Surrogate-model predictions

formula; theory; remark; result
P42/mnm IrO2(110) on Fd-3m YIr2(111); ML-predicted r²SCAN+rVV10; -; work of interfacial separation 3.95 J m⁻²
cubic palladium diantimonide (111) on a rhombohedral Sr3P2O8 (0001) substrate; ML-predicted r²SCAN+rVV10; this method failed a lab check: work of separation; work of interfacial separation 0.67 J m⁻²
Fm-3m Co2MnGe(100) on Pnma LaAsTe(001); ML-predicted r²SCAN+rVV10; this method failed a lab check: work of separation; work of interfacial separation 2.32 J m⁻²
hexagonal manganese telluride (0001) on an orthorhombic calcium sulfate (001) substrate; ML-predicted r²SCAN+rVV10; -; work of interfacial separation 0.19 J m⁻²
cubic magnesium silicide (110) on a cubic sodium oxide (110) substrate; ML-predicted r²SCAN+rVV10; -; work of interfacial separation 1.16 J m⁻²
hafnium (0001) in contact with rutile-structured ruthenium dioxide (101); ML-predicted r²SCAN+rVV10; this method has passed no lab check, and failed one on pairs that react; work of separation (WoS) 5.88 J m⁻²
Pm-3m CoGa(110) on Pnma CaSnO3(001); ML-predicted r²SCAN+rVV10; this method failed a lab check: work of separation; work of interfacial separation 1.57 J m⁻²
trigonal tantalum hemicarbide (10-10) on a cubic gold (110) substrate; ML-predicted r²SCAN+rVV10; -; work of interfacial separation 4.41 J m⁻²
P-3m1 CaZn2P2(10-11) on P-3m1 Nd2O3(0001); ML-predicted r²SCAN+rVV10; -; work of interfacial separation 0.79 J m⁻²
hexagonal BaAgP (10-10) on a hexagonal boron nitride (0001) substrate; ML-predicted r²SCAN+rVV10; -; work of interfacial separation 0.29 J m⁻²
tetragonal TaNi2 (001) on a tetragonal copper gallium diselenide (110) substrate; ML-predicted r²SCAN+rVV10; this method failed a lab check: work of separation; work of interfacial separation 2.26 J m⁻²
cubic lithium (110) on a tetragonal Nb5Ge3 (211) substrate; ML-predicted r²SCAN+rVV10; -; work of interfacial separation 2.05 J m⁻²
trigonal lead metaantimonate (11-20) on a rhombohedral calcium stannate (01-12) substrate; ML-predicted r²SCAN+rVV10; -; work of interfacial separation 1.98 J m⁻²
tetragonal BaAl2Te4 (100) on a tetragonal scandium phosphate (100) substrate; ML-predicted r²SCAN+rVV10; -; work of interfacial separation 0.2 J m⁻²
trigonal tellurium (10-10) on a tetragonal zinc fluoride (101) substrate; ML-predicted r²SCAN+rVV10; -; work of interfacial separation 0.31 J m⁻²
orthorhombic YGe (001) on a tetragonal barium orthostannate (001) substrate; ML-predicted r²SCAN+rVV10; this method failed a lab check: work of separation; work of interfacial separation 0.91 J m⁻²